Machine-learning estimates, not calculations

* YScO₃(001) with a ZnAs(010) overlayer: ML-predicted r²SCAN+rVV10 work of separation W_sep 1.07 J m⁻²
* NiSi(111) with a Ga(111) overlayer: ML-predicted r²SCAN+rVV10 work of separation W_sep 2.77 J m⁻²
* ZnTe(100) with an AuSn(10-10) overlayer: ML-predicted r²SCAN+rVV10 (remark: this method failed a lab check: work of separation) work of separation W_sep 0.62 J m⁻²
* Pt₆Si₅(001) with a Ti₂Se(010) overlayer: ML-predicted r²SCAN+rVV10 work of separation W_sep 3.33 J m⁻²
* RbHoSe₂(0001) with a MoP(10-10) overlayer: ML-predicted r²SCAN+rVV10 (remark: this method failed a lab check: work of separation) work of separation W_sep 0.37 J m⁻²
* VRh₃(111) with a Pd₂Si(11-21) overlayer: ML-predicted r²SCAN+rVV10 work of separation W_sep 4.05 J m⁻²
* P(010) with a CaO(100) overlayer: ML-predicted r²SCAN+rVV10 work of separation W_sep 0.44 J m⁻²
* YbHg(110) with a BaAg₅(11-21) overlayer: ML-predicted r²SCAN+rVV10 work of separation W_sep 1.67 J m⁻²